Surrogate-model predictions

crystal & method & ideal work of separation (W_sep) [J/m2] \\
\hline
cubic Rb₂Se (111)/cubic ZnS (110) & ML-r²SCAN+rVV10 & 0.2 \\
cubic Na₂Te (111)/rhombohedral MgAl₂Se₄ (0001) & ML-r²SCAN+rVV10 & 0.2 \\